Estimates, from a fitted model

ML-estimated bandgap [eV]
Bi2Sr3S4O2 is 1.5
cubic CaLiH3 (Pm-3m) is 3.8
Co5ZnTbO10 is 1.6
CoNa5SiO6 is 2.3
Na4Pb0.94Sr0.06O4 is 2.4
Ge(SO3)2 is 5.8
MnS0.4Se1.6 is 1.6
K6Re2HgO11 is 3.0
Lu0.995Hf0.005PO4 is 8.7
La2SmNa3O6 is 5.0
RuSi2 is 0.8
Mg2Si0.2Ge0.8O4 is 6.4
Li6.6PS4.2O1.05Cl0.4 is 4.3
BaScSn4N7 is 2.1
InNb0.94Ta0.06O4 is 4.3
orthorhombic Ca3MoP3.2N0.8 (Pmn2_1) is 1.2